# Output of a DFT surrogate for possibly hypothetical materials (not first-principles results)

ML-r²SCAN with HSE06's shift run on amorphous S46Se19Y35 (remark: a learned potential made the glass; this method failed a lab check) finished: estimated Tauc gap = 2.84 eV
ML-r²SCAN with HSE06's shift run on amorphous Si93Sc7 oxynitride with 67% N (remark: a learned potential made the glass; this method failed a lab check) finished: estimated Tauc gap = 4.43 eV
ML-r²SCAN with HSE06's shift run on amorphous Ge19Te57Se24 (remark: a learned potential made the glass; this method failed a lab check) finished: estimated Tauc gap = 0.81 eV
ML-r²SCAN with HSE06's shift run on amorphous Sb40As24Se36 (remark: a learned potential made the glass; this method failed a lab check) finished: estimated Tauc gap = 0.75 eV
ML-r²SCAN with HSE06's shift run on amorphous As15Te85 (remark: a learned potential made the glass; this method failed a lab check) finished: estimated Tauc gap = 0.53 eV
ML-r²SCAN with HSE06's shift run on amorphous Ge36S36Te28 (remark: a learned potential made the glass; this method failed a lab check) finished: estimated Tauc gap = 0.90 eV
ML-r²SCAN with HSE06's shift run on amorphous Zr87Si13 oxide (remark: a learned potential made the glass; this method failed a lab check) finished: estimated Tauc gap = 5.17 eV
ML-r²SCAN with HSE06's shift run on amorphous 62.1ZrO2–22.1Al2O3–15.9P2O5 (mol%) (remark: a learned potential made the glass; this method failed a lab check) finished: estimated Tauc gap = 5.50 eV
ML-r²SCAN with HSE06's shift run on amorphous 65.4HfO2–15.4La2O3–12.8Ta2O5–6.4SiO2 (mol%) (remark: a learned potential made the glass; this method failed a lab check) finished: estimated Tauc gap = 5.17 eV
ML-r²SCAN with HSE06's shift run on amorphous 52.9SiO2–24.3Y2O3–15.4La2O3–7.4Al2O3 (mol%) (remark: a learned potential made the glass; this method failed a lab check) finished: estimated Tauc gap = 6.14 eV
ML-r²SCAN with HSE06's shift run on amorphous 32.8Al2O3–31.1B2O3–36.1MgO (mol%) (remark: a learned potential made the glass; this method failed a lab check) finished: estimated Tauc gap = 6.19 eV
ML-r²SCAN with HSE06's shift run on amorphous Pb22Se56S22 (remark: a learned potential made the glass; this method failed a lab check) finished: estimated Tauc gap = 1.18 eV
ML-r²SCAN with HSE06's shift run on amorphous Al0.53Si0.39La0.08O1.499N0.13 (remark: a learned potential made the glass; this method failed a lab check) finished: estimated Tauc gap = 6.06 eV
ML-r²SCAN with HSE06's shift run on amorphous Sb12S55Se33 (remark: a learned potential made the glass; this method failed a lab check) finished: estimated Tauc gap = 1.64 eV
ML-r²SCAN with HSE06's shift run on amorphous Sb26Se46Ta28 (remark: a learned potential made the glass; this method failed a lab check) finished: estimated Tauc gap = 1.52 eV
ML-r²SCAN with HSE06's shift run on amorphous Sb3S59Se38 (remark: a learned potential made the glass; this method failed a lab check) finished: estimated Tauc gap = 1.87 eV